Estimates, from a fitted model

# ML-estimated energy gap [eV]; ML-estimated melting point [K]; ML-estimated volume per atom [Å³]; ML-estimated bulk modulus B [GPa]
Cu₃PS₀.₇₃Se₃.₂₇: 1.6 990 19.9 75
AlSb₄Se₈: 1.1 870 27 31.8
Sn₂TiCu₂O₅ (C2/m, #12): 1.5 1200 14.0 64
CaSc₂S₃.₉₂Se₀.₀₈: 2.5 1800 21 79
Pb₀.₈₉Cu₀.₁₁Se (Fm-3m, #225): 0.43 1100 28 46.5
CdGaAs₀.₉₆P₀.₀₄Se: 1.4 1300 25 63
Co₀.₈Ni₀.₂O: 3.0 1800 9.6 178
Yb₆NbTl₅S₁₄: 1.7 1400 25 48.6
K₂CoI₄: 2.8 710 41 11.2
Nd2MgS4: 2.7 1700 23 69
Li3Nb2AsS11: 1.9 910 21 24.1
Nb₀.₄Ba₄Ta₀.₆InO₈: 3.8 1900 16.5 103
InAs₀.₁₆P₀.₈₄: 1.2 1300 26 66
MgSnAs₂: 1.1 1100 27 54
In₀.₀₅Ga₀.₉₅S: 2.5 1200 22 33.3
SrNd₂Te₅O₁₄: 3.6 1300 16.0 53
Ga₀.₇In₀.₃Se: 1.7 1000 25 31.9
CsAg₅S₃ (Pmma, #51): 1.3 1000 23 37.9
SnSb0.7Bi1.3Te4: 0.22 850 32 34.8
K₂Ga₂P₂S₉: 3.3 940 25 21.3
CsMgI3 (P63/mmc): 4.8 780 41 12.2
Rb₂SnBr₅.₆₉I₀.₃₁: 2.5 790 35 12.4
Y₂GeF₂ (P-3m1, #164): 1.0 1800 18.8 78
Ba₂Pr₀.₇Nd₀.₃NbO₆: 3.8 2300 15.8 128